Values estimated by a neural network for known or invented materials.

compound, functional, remark, volumetric mass density [g/cm3]
a-Si0.82Sr0.18O1.82, ML-r²SCAN+rVV10, a learned potential made the glass, 2.71
a-Si0.79Sr0.21O1.79, ML-r²SCAN+rVV10, a learned potential made the glass, 2.80
amorphous Sn61Ga31Zn8 oxide, ML-r²SCAN+rVV10, a learned potential made the glass, 6.22
B5Fe72P23 amorphous alloy, ML-r2SCAN, a learned potential made the glass, 6.94
a-In0.55Zn0.33Ga0.12O1.335, ML-r²SCAN+rVV10, a learned potential made the glass, 6.36
Co0.8B0.1Y0.1 amorphous alloy, ML-r2SCAN, a learned potential made the glass, 7.81
a-Te0.57Ti0.43O2, ML-r²SCAN+rVV10, a learned potential made the glass, 4.90
a-Ge7Se45Te48, ML-r²SCAN+rVV10, a learned potential made the glass, 5.08
a-B0.71Si0.29O1.645, ML-r²SCAN+rVV10, a learned potential made the glass, 2.05
a-P14Sn4Te82, ML-r²SCAN+rVV10, a learned potential made the glass, 5.49
amorphous Ta74Al26 oxide, ML-r²SCAN+rVV10, a learned potential made the glass, 6.70
amorphous Al92La8 oxide, ML-r²SCAN+rVV10, a learned potential made the glass, 3.52
amorphous Si93Zr7 oxynitride with 33% N, ML-r²SCAN+rVV10, a learned potential made the glass, 2.76
a-Si0.96Ca0.04OxNy (N/(N+O) = 0.5), ML-r²SCAN+rVV10, a learned potential made the glass, 2.74
a-Zr0.64Hf0.28Ti0.08O2, ML-r²SCAN+rVV10, a learned potential made the glass, 6.53
a-As22In44Sb34, ML-r²SCAN+rVV10, a learned potential made the glass, 6.41